Machine-learning estimates, not calculations

Compound & Case & Theory & Charge-neutral pair binding energy [eV] \\
\hline
hafnon, HfSiO4 & Al substituting for Hf paired with Al replacing a Si atom & surrogate HSE06 & 1.08 \\